TiSe(10-10)/trigonal GeO2(01-11) Schottky contact, lattice match 2 / ML-r2SCAN+rVV10 with HSE06 band edges (remark: this method failed a lab check) / electron barrier 0.82 eV
Pnma Co2Si(101) on P63/mmc GaS(0001) / ML-r2SCAN+rVV10 with HSE06 band edges (remark: this method failed a lab check) / electron barrier 0.70 eV
SrRuO3(010)/AgAlTe2(101) Schottky contact / ML-r2SCAN+rVV10 with HSE06 band edges (remark: this method failed a lab check) / electron barrier 1.40 eV
Ir3Si4(100)/SnO2(100) Schottky contact / ML-r2SCAN+rVV10 with HSE06 band edges (remark: this method failed a lab check) / electron barrier -0.40 eV
WTe2(001)/hexagonal BN(0001) Schottky contact / ML-r2SCAN+rVV10 with HSE06 band edges (remark: this method failed a lab check) / electron barrier 3.35 eV
Zr3Te(101)/SrY2O4(100) Schottky contact / ML-r2SCAN+rVV10 with HSE06 band edges (remark: this method failed a lab check) / electron barrier 1.25 eV
Y3Ge4(001)/SnSe(100) (Pnma) Schottky contact / ML-r2SCAN+rVV10 with HSE06 band edges (remark: this method failed a lab check) / electron barrier 0.11 eV
TiB2(10-12)/Ag3AsS4(010) Schottky contact / ML-r2SCAN+rVV10 with HSE06 band edges (remark: this method failed a lab check) / electron barrier 0.76 eV
Im-3m Mo(110) on I-42d ZnGeAs2(110) / ML-r2SCAN+rVV10 with HSE06 band edges (remark: this method failed a lab check) / electron barrier 0.36 eV
Dy(10-10)/NdN(100) Schottky contact / ML-r2SCAN+rVV10 with HSE06 band edges (remark: this method failed a lab check; 4f levels left out) / electron barrier -0.48 eV
NbP(103)/Cu2ZnSiS4(010) Schottky contact / ML-r2SCAN+rVV10 with HSE06 band edges (remark: this method failed a lab check) / electron barrier 1.63 eV
ZrNi3(10-11)/MgTa2O6(100) Schottky contact / ML-r2SCAN+rVV10 with HSE06 band edges (remark: this method failed a lab check) / electron barrier 0.59 eV